Rough figures, taken from calculations and perturbed at random

Formula	Space group	System	Theory	Remark	Result
theta-Al2O3	C2/m	magnesium–nitrogen complex (MgAl–NO)	approximate HSE06	Mg_Al–N_O(+3) has rearranged away from the named sites; the host may rearrange around Mg_Al–N_O(+3)	E_bind ((Mg_Al-N_O)⁺³ formed from Mg_Al⁰ + N_O⁺³, positive = bound) 1.34 eV
wurtzite GaN	P63mc	Li on Ga's site next to O on N's site	approximate HSE06	-	E_bind ((Li_Ga-O_N)⁻¹ formed from Li_Ga⁻² + O_N⁺¹, positive = bound) 1.71 eV
alpha-quartz SiO2	-	hafnium–nitrogen complex (HfSi–NO)	approximate HSE06	-	E_bind ((Hf_Si-N_O)⁰ formed from Hf_Si⁰ + N_O⁰, positive = bound) -0.37 eV
4H-SiC	P63mc	S on C's site next to Si on C's site	approximate HSE06	-	E_bind ((S_C-Si_C)⁺¹ formed from S_C⁺¹ + Si_C⁰, positive = bound) 0.19 eV
HfO2	Pca21	Y on Hf's site next to Zr on Hf's site	approximate HSE06	-	E_bind (EF = Ev + Eg/2, positive = bound) -0.23 eV
Si	-	tellurium–tellurium complex (TeSi–TeSi)	approximate HSE06	-	E_bind (EF = Ev + Eg/2, positive = bound) 0.76 eV
2H-WS2	P6_3/mmc	vacancy–vacancy complex (VS–VW)	approximate HSE06	-	E_bind (p-type limit, EF = Ev, positive = bound) 1.95 eV
m-ZrO2	-	calcium–calcium complex (CaZr–CaZr)	approximate HSE06	the host may rearrange around Ca_Zr–Ca_Zr(0); the host may rearrange around Ca_Zr(0)	E_bind (neutral defects, positive = bound) 0.02 eV
InGaZnO4	P2/m	vacancy–vacancy complex (VO–VZn), an ordered alloy	approximate HSE06	-	E_bind ((Vac_O-Vac_Zn)⁰ formed from Vac_O⁺² + Vac_Zn⁻², positive = bound) 2.19 eV
ordered Hf0.5Zr0.5O2	Pc	magnesium–silicon complex (MgHf–SiHf), an ordered alloy	approximate HSE06	-	E_bind ((Mg_Hf-Si_Hf)⁻² formed from Mg_Hf⁻² + Si_Hf⁰, positive = bound) 0.3 eV